Surrogate-model predictions (not calculations):

Rb3Ag2O5 (Cmcm), (010) surface / ML-r2SCAN / ionization potential 3.7 eV
RaPdTeO6 (P312), (0001) surface / ML-r2SCAN / ionization potential 3.5 eV